Surrogate-model predictions

Formula  Functional  Remark  Result
MoTe2(001) [P21/m] deposited on AgI(110) [F-43m]  ML-estimated r²SCAN+rVV10  this method failed a lab check: work of separation  separation work 0.2 J m-2
B-terminated VB2(0001)–Sc(0001) interface  ML-estimated r²SCAN+rVV10  this method has passed no lab check, and failed one on pairs that react  ideal work of separation (W_sep) 5.77 J m-2
P63/mmc Ti2AlN(0001) on Pnma NaMgF3(001)  ML-estimated r²SCAN+rVV10  this method failed a lab check: work of separation  separation work 1.11 J m-2
ScPd3(110) [Pm-3m] deposited on SnS(100) [Pnma]  ML-estimated r²SCAN+rVV10  this method failed a lab check: work of separation  separation work 1.85 J m-2
NaF(100) [Fm-3m] deposited on Cu2CdSiTe4(001) [I-42m]  ML-estimated r²SCAN+rVV10  -  separation work 0.31 J m-2
Ti2Se(100) [Pnnm] deposited on GaGeTe(0001) [R-3m]  ML-estimated r²SCAN+rVV10  this method failed a lab check: work of separation  separation work 1.3 J m-2
Ag(110) [Fm-3m] deposited on Gd2BiO2(103) [I4/mmm]  ML-estimated r²SCAN+rVV10  -  separation work 1.19 J m-2
MgH2(110) [P42/mnm] deposited on Rb2PtCl6(100) [Fm-3m]  ML-estimated r²SCAN+rVV10  -  separation work 0.17 J m-2
P-6m2 NbN(10-12) on I4/mmm SrGa4(101)  ML-estimated r²SCAN+rVV10  -  separation work 3.13 J m-2
Pnma Cr3C2(100) on Pm-3m Pd3Sn(110)  ML-estimated r²SCAN+rVV10  -  separation work 3.69 J m-2
KDyS2(0001) [R-3m] deposited on RbAgO(110) [I4/mmm]  ML-estimated r²SCAN+rVV10  -  separation work 0.39 J m-2
W(100) [Pm-3n] deposited on Ba2ZnSb2(010) [Ibam]  ML-estimated r²SCAN+rVV10  this method failed a lab check: work of separation  separation work 2.02 J m-2